## NaMn3Zn8Ni3O15 (Cm)
ML-r2SCAN+U results
bulk modulus: 151 GPa

## Cu2Mg3Y (Immm)
ML-DFT-r2SCAN results
predicted band gap: 0.0 eV

## Sn0.03125Si0.96875/Ge0.46875Si0.53125, pseudomorphic on Si0.5Ge0.5(001)
ML-HSE06 + spin-orbit coupling results
remark: this method failed a lab check
electron barrier from the first layer into the second: 0.4 eV

## amorphous gallium-silicon-selenium-sulfur (5 at.% Ga, 48 at.% Si, 41 at.% Se and 6 at.% S)
ML-r2SCAN+D3 results
remark: a learned potential made the glass
formation energy: -0.3 eV/atom

## Ge3O3S5Sb2 (P1)
ML-DFT-r2SCAN results
electronic permittivity by r2SCAN: 6.2

## KBr(100) (Fm-3m)/InSb(111)A (F-43m)
ML-r2SCAN+rVV10 with HSE06 band edges results
valence offset (film less substrate): -3.4 eV

## F12Pb3Sc2 (P21/c)
ML-DFT-r2SCAN results
predicted band gap: 5.6 eV

## Al2BaSe4 (Cccm), iodine incorporated on the selenium sublattice (I_Se)
ML-DD-RSH-CAM results
remark: further charges may be stable
transition level above valence band (+1/0): 3.7 eV

## K7RbSe2Te14Zn12 (C2/m), (1 0 1)-oriented surface
ML-DFT-r2SCAN results
ionization potential: 4.6 eV

## Cd0.5625Zn0.4375Se/Cd0.3125Zn0.6875Se, pseudomorphic on Zn0.625Cd0.375Se(001)
ML-HSE06 + spin-orbit coupling results
remark: this method failed a lab check
electron barrier from the first layer into the second: 0.2 eV

## HfSn3O5 (C2/m)
ML-DFT-r2SCAN results
formation energy: -2.1 eV/atom

## In6IrSc5 (Cmmm)
ML-DFT-r2SCAN results
shear modulus: 38 GPa

## praseodymium sesquioxide (I-4m2)
ML-HSE06+D3 results
remark: 4f levels left out
predicted band gap: 4.6 eV

## NaO2Si (P63/mmc)
ML-DFT-r2SCAN results
shear modulus: 59 GPa

## BNNiORu2 (Cm)
ML-DFT-r2SCAN results
predicted band gap: 0.0 eV

## LiHgAl3Si3O12 (P63)
ML-DFT-r2SCAN results
hole mass: 8 m_e